ML estimates for real and hypothetical materials

amorphous Al-O (4 at.% O, balance Al, 2.284 g/cm3) by ML-r2SCAN+rVV10 (remark: a learned potential made the glass) => Young's modulus E 97 GPa
amorphous W11Se65S6Te18 by ML-r2SCAN+rVV10 (remark: a learned potential made the glass) => Young's modulus E 17 GPa
amorphous ZrScSiON (19.8 at.% Zr, 12.9 at.% Sc, 7.7 at.% Si, 29.8 at.% O and 29.8 at.% N) by ML-r2SCAN+rVV10 (remark: a learned potential made the glass) => Young's modulus E 147 GPa
amorphous SiZrON (34.2 at.% Si, 4.2 at.% Zr, 30.8 at.% O and 30.8 at.% N) by ML-r2SCAN+rVV10 (remark: a learned potential made the glass) => Young's modulus E 155 GPa
amorphous tin titanium indium oxide (Ti/(Sn+Ti+In) = 0.35, In/(Sn+Ti+In) = 0.25) by ML-r2SCAN+rVV10 (remark: a learned potential made the glass) => Young's modulus E 120 GPa
amorphous B₀.₆₄₂C₀.₀₅₃N₀.₃₀₅:H (5 at.% H, 2.951 g/cm3) by ML-r2SCAN+rVV10 (remark: a learned potential made the glass) => Young's modulus E 531 GPa
amorphous hafnium tantalum yttrium oxide (Ta/(Hf+Ta+Y) = 0.16, Y/(Hf+Ta+Y) = 0.16) by ML-r2SCAN+rVV10 (remark: a learned potential made the glass) => Young's modulus E 137 GPa
amorphous Zr76Mg24 oxynitride with 30% N by ML-r2SCAN+rVV10 (remark: a learned potential made the glass) => Young's modulus E 142 GPa
amorphous tin phosphorus magnesium oxide (P/(Sn+P+Mg) = 0.24, Mg/(Sn+P+Mg) = 0.13) by ML-r2SCAN+rVV10 (remark: a learned potential made the glass) => Young's modulus E 99 GPa
amorphous P-B (41 at.% B, balance P, 3.347 g/cm3) by ML-r2SCAN+rVV10 (remark: a learned potential made the glass) => Young's modulus E 313 GPa
amorphous hafnium lanthanum tantalum aluminum oxide (La/(Hf+La+Ta+Al) = 0.34, Ta/(Hf+La+Ta+Al) = 0.14, Al/(Hf+La+Ta+Al) = 0.08) by ML-r2SCAN+rVV10 (remark: a learned potential made the glass) => Young's modulus E 110 GPa
Ni-Ta-Al glass (28 at.% Ta and 15 at.% Al, balance Ni) by ML-DFT (r2SCAN) (remark: a learned potential made the glass; the modulus is about 15% above a fully relaxed glass's) => Young's modulus E 146 GPa